These calculated values have been blurred a little, so none is exact

| Formula | Case | Theory | Remark | Binding energy (positive if they attract) (Sn_Si(0) + v_Si(-2) → Sn_Si–v_Si(-2)) [eV] |
|---|---|---|---|---|
| c-Si | V_Si defect in the first coordination shell of Sn at a site normally held by Si | approximate HSE06 | the host may rearrange around v_Si(-2) | 1.55 |